| Formula | Symmetry | Case | Theory | Migration energy [eV] |
|---|---|---|---|---|
| Sr₄Bi₂O | I4/mmm | Sr vacancy (V_Sr) diffusion, ion charge: 2, path: the easiest | ML-HSE06 on a learned potential's paths | 0.83 |